Within ML-hybrid DFT (HSE06), NbVBa2O6 in R3, No. 146 is found to have an estimated band gap of 2.41 eV.

IrCr9MnLa2N16 in P-31c, No. 163 was studied in ML-hybrid DFT (HSE06), where its estimated band gap equals 0.00 eV.

Within ML-DD-r2SCANH with spin-orbit coupling, CrBiSr4O in I4mm, No. 107 is found to have an estimated band gap of 0.92 eV.

NpCu2CeTe2Se2 in P4mm, No. 99 was studied in ML-hybrid DFT (HSE06), where its estimated band gap equals 1.47 eV.

Within ML-hybrid DFT (HSE06), HfAsSe in P4/nmm, No. 129 is found to have an estimated band gap of 0.00 eV.

Al3Ag4Ge4BTe16 in I-4 was studied in ML-DD-RSH-CAM with spin-orbit coupling, where its estimated band gap equals 1.07 eV.

Within ML-hybrid DFT (HSE06), V3Bi2O6 in C2/m, No. 12 is found to have an estimated band gap of 0.00 eV.

Mg31RuSb48 in Cm was studied in ML-hybrid DFT (HSE06), where its estimated band gap equals 0.81 eV.

CuP2O6 in C2/m, No. 12 was studied in ML-hybrid DFT (HSE06), where its estimated band gap equals 4.19 eV.

Cr7GaN2 in P4/mmm was studied in ML-hybrid DFT (HSE06), where its estimated band gap equals 0.00 eV.

Within ML-DD-r2SCANH with spin-orbit coupling, Sr3ScInSb4 in Pmn21 is found to have an estimated band gap of 1.07 eV.

Within ML-hybrid DFT (HSE06), Ni2GePd2Pt in Cmm2, No. 35 is found to have an estimated band gap of 0.00 eV.